Estimated by a model fitted to DFT

{"compound": "zinc-blende InP", "space_group": "F-43m", "system": "P on In's site next to interstitial Mn", "method": "ML-estimated HSE06", "reaction energy gain for P_In(0) + Mn_i(0) → P_In–Mn_i(0) [eV]": 1.11}
{"compound": "α-quartz GeO2", "space_group": "P3121", "system": "nearest-neighbour configuration of substitutional Ca on the Ge site and a single K interstitial", "method": "ML-estimated HSE06", "energy lowering upon pairing, Ca_Ge(0) + K_i(+1) → Ca_Ge–K_i(+1) [eV]": 1.22}
{"compound": "zinc-blende GaAs", "system": "nearest-neighbour configuration of an interstitial F atom and the N_As substitutional defect", "method": "ML-estimated HSE06", "remark": "shallow levels aren't counted", "ε(+1/-1) − E_V [eV]": 0.32}
{"compound": "wurtzite AlN", "system": "Sn replacing an Al atom next to a H_i interstitial", "method": "ML-HSE06", "remark": "shallow levels aren't counted", "E(0/-2) − E_VBM [eV]": 5.11}
{"compound": "B1 MgO", "system": "Ba_Mg-Na_Mg pair", "method": "ML-predicted HSE06", "defect-pair binding energy for Ba_Mg(0) + Na_Mg(-1) → Ba_Mg–Na_Mg(-1) [eV]": 0.09}
{"compound": "C", "space_group": "Fd-3m", "system": "Pd on C's site next to interstitial O", "method": "surrogate HSE06", "remark": "shallow levels aren't counted", "-1/-2 level, VBM-referenced [eV]": 4.43}
{"compound": "4H-SiC", "space_group": "P63mc", "system": "fluorine replacing a carbon atom next to an iron atom at an interstitial site", "method": "ML-estimated HSE06", "remark": "shallow levels aren't counted", "ε(+1/0) − E_V [eV]": 2.3}
{"compound": "Ge-I", "system": "Au on Ge's site next to In on Ge's site", "method": "surrogate HSE06", "pair binding energy at total charge -1 [eV]": 0.65}
{"compound": "litharge-type SnO", "system": "substitutional Ba on the Sn site in the first coordination shell of substitutional F on the O site", "method": "estimated HSE06", "binding energy of the +1 complex [eV]": 0.24}
{"compound": "InGaZnO4", "space_group": "P2/m", "system": "nearest-neighbor pair of substitutional Na on the Ga sublattice and substitutional Fe on the In sublattice, an ordered alloy", "method": "surrogate HSE06", "remark": "shallow levels aren't counted", "E(0/-1) − E_VBM [eV]": 0.84}
{"compound": "wurtzite ZnO", "space_group": "P63mc", "system": "Ag-on-Zn substitution in the first coordination shell of substitutional Hf on the Zn site", "method": "surrogate HSE06", "remark": "shallow levels aren't counted", "transition level for +2/+1 relative to the VBM [eV]": 0.33}
{"compound": "Si2N2O", "space_group": "Cmc21", "system": "extra Si atom between lattice sites and a vacancy left by a missing O atom on neighbouring sites", "method": "estimated HSE06", "fixed-charge binding energy (q = -1) [eV]": 2.86}